Machine-learning estimates, not calculations

{"compound": "diamond cubic Si", "space_group": "Fd-3m", "system": "F on the Si sublattice as a nearest neighbour of Al on the Si sublattice", "method": "estimated HSE06", "remark": "shallow levels aren't counted", "transition level above valence band (+1/0) [eV]": 0.62}